Machine-learning estimates, not calculations

At the surrogate r²SCAN+rVV10 level, Ti(0001)/N-terminated Ti$_3$AlN(001) (remark: this method has passed no lab check, and failed one on pairs that react) shows an ideal work of separation of 3.83 J/m2.
According to surrogate r²SCAN+rVV10, hexagonal Ti$_2$InN(0001) on top of orthorhombic Pd$_3$B(001) has an ideal work of separation of 4.42 J/m2.
At the surrogate r²SCAN+rVV10 level, cubic ScS(100) on top of C15 MgCu$_2$(100) shows an ideal work of separation of 1.3 J/m2.
According to surrogate r²SCAN+rVV10, Ibam Ti6Ge5(110) on P63/mmc AuSn(10-11) has an ideal work of separation of 2.18 J/m2.